# Machine-learning estimates for known or invented materials (not simulated directly)

Calculations on the NbAs (101)/CaBr₂ (010) contact with ML-r2SCAN+rVV10 with HSE06 band edges (remark: this method failed a lab check) yield an electron Schottky barrier of 2.38 eV.